Estimated by a model fitted to DFT

β-TeO3(11-20)/zircon-type TaBO4(110) interface; ML-predicted r2SCAN+rVV10; W_sep: 1.6 J/m2
hexagonal Ti3Se4(10-10)/tetragonal Y2BiO2(101) interface; ML-predicted r2SCAN+rVV10; W_sep: 1.32 J/m2
orthorhombic Nb2C(100)/body-centered cubic Mo(110) interface; ML-predicted r2SCAN+rVV10; W_sep: 3.81 J/m2
R-3m Bi4Se3(0001) on R-3m SnSb2Te4(0001); ML-predicted r2SCAN+rVV10 (remark: this method failed a lab check: work of separation); W_sep: 0.41 J/m2
orthorhombic CoB(210)/tetragonal W2B(001) interface; ML-predicted r2SCAN+rVV10; W_sep: 5.61 J/m2
La(111)/W-terminated W2B(001) (CuAl2 structure) interface; ML-predicted r2SCAN+rVV10 (remark: this method has passed no lab check, and failed one on pairs that react); W_sep: 3.19 J/m2
Cmcm TaB(010) on Cmcm TiSi2(021); ML-predicted r2SCAN+rVV10; W_sep: 4.38 J/m2
trigonal Ni2In3(10-10)/tetragonal AgInS2(110) interface; ML-predicted r2SCAN+rVV10 (remark: this method failed a lab check: work of separation); W_sep: 1.48 J/m2
face-centered cubic Pt(111)/cubic AlSb(111)B interface; ML-predicted r2SCAN+rVV10 (remark: this method failed a lab check: work of separation); W_sep: 3.45 J/m2
Al(111)/Mo-terminated Mo3Si(110) (A15 structure) interface; ML-predicted r2SCAN+rVV10 (remark: this method has passed no lab check, and failed one on pairs that react); W_sep: 4.25 J/m2
fcc Cu(110)/hexagonal Zn(10-10) interface; ML-predicted r2SCAN+rVV10; W_sep: 2.86 J/m2
face-centered cubic Pb(111)/tetragonal Hf3Si2(100) interface; ML-predicted r2SCAN+rVV10; W_sep: 2.08 J/m2
cubic YN(100)/orthorhombic Sr2Si(100) interface; ML-predicted r2SCAN+rVV10; W_sep: 0.65 J/m2
tetragonal TeO2(101)/cubic CdTe(100) interface; ML-predicted r2SCAN+rVV10; W_sep: 0.38 J/m2
Fd-3m LaNi2(100) on Fm-3m K2SnCl6(100); ML-predicted r2SCAN+rVV10 (remark: this method failed a lab check: work of separation); W_sep: 2.05 J/m2
cubic AlAs(110)/cubic Ba2MgWO6(100) interface; ML-predicted r2SCAN+rVV10; W_sep: 1.08 J/m2
cubic PrN(100)/rhombohedral LaAlO3(01-12) interface; ML-predicted r2SCAN+rVV10; W_sep: 1.33 J/m2
tetragonal AlInAs2(100) [zincblende (110)]/orthorhombic Ag2SO4(011) interface; ML-predicted r2SCAN+rVV10; W_sep: 1.58 J/m2
cubic Ge(111)/rhombohedral BaNiF6(11-20) interface; ML-predicted r2SCAN+rVV10; W_sep: 1.76 J/m2
R-3m CuGaO2(01-12) on Fd-3m ZnRh2O4(100); ML-predicted r2SCAN+rVV10; W_sep: 1.42 J/m2
hexagonal Zr5Al3C(0001)/orthorhombic PtSi(101) interface; ML-predicted r2SCAN+rVV10; W_sep: 3.53 J/m2
cubic V3Sn(110)/cubic Ni3Ge(110) interface; ML-predicted r2SCAN+rVV10; W_sep: 5.55 J/m2
cubic V3Sb(100)/hexagonal Ta3AlC2(0001) interface; ML-predicted r2SCAN+rVV10; W_sep: 4.13 J/m2
cubic YMg(100)/rhombohedral SbI3(10-11) interface; ML-predicted r2SCAN+rVV10 (remark: this method failed a lab check: work of separation); W_sep: 2.69 J/m2